Surrogate-model predictions

Compound & Method & Ideal work of separation (W_sep) [J/m2] \\
\hline
MgB2(10-11) [P6/mmm] with a NdTe(100) [Fm-3m] overlayer & estimated r²SCAN+rVV10 & 1.44 \\
PdAs2(111) [Pa-3] with a Nb(110) [Im-3m] overlayer & estimated r²SCAN+rVV10 & 3.59 \\
Co(100) [Fm-3m] with a Co2AlSi2(11-20) [P-3m1] overlayer & estimated r²SCAN+rVV10 & 3.86 \\
R-3c AlF3(11-20) on Pbam Pb3O4(100) & estimated r²SCAN+rVV10 & 0.94 \\